# Learned estimates of DFT results for materials that may not exist (not calculations)

Within ML-r2SCAN, AgC3NiO6 in R3 is found to have a static dielectric constant of 6.52.
LiO4TiV in Imma was studied in ML-r2SCAN and r2SCAN+rVV10, where its static dielectric constant equals 27.3.
A dilute As solute in Ru in P63/mmc was studied in ML-r2SCAN, where its enthalpy of solution from the pure element equals 0.75 eV.
Within an ML model of a learned potential, a-Y0.47Si0.45Ta0.08O1.161N0.429 is found to have a mass per unit volume of 4.53 g/cc.